Machine-learning estimates, not calculations

monoclinic HfO2, complex of interstitial N and the Li_i defect at nearest-neighbour separation / estimated HSE06 (remark: shallow levels aren't counted) / thermodynamic +3/+2 level above the valence band: 1.79 eV